Crystal & Theory & Remark & Result \\
\hline
BaTiO3/K0.5Ag0.5TaO3 on LaAl0.25In0.75O3(001) & an ML model of a dielectric-dependent hybrid+SOC & this method failed a lab check & VBO (BaTiO$_{3}$ − K$_{0.5}$Ag$_{0.5}$TaO$_{3}$) 0.12 eV \\
Pb solute in Au at 750 K & ML-r2SCAN meta-GGA & - & grain-boundary segregation free energy ΔG$_{seg}$ -0.45 eV \\